Approximate values from a learned model for real and hypothetical materials (not first-principles results):

| compound | method | remark | estimated optical band gap (Tauc) [eV] |
|---|---|---|---|
| melt-quenched amorphous Si-Ti-Al-O-N (cation ratio Si:Ti:Al = 50:46:4, N/(N+O) = 0.5) | ML-r²SCAN with HSE06's shift | a learned potential made the glass; this method failed a lab check | 3.30 |